Estimates for ideal, clean interfaces

an InBi (001) (P4/nmm)/NbIr (110) (P4/mmm) junction was studied in surrogate r2SCAN+rVV10, where its separation work equals 2.44 J m-2.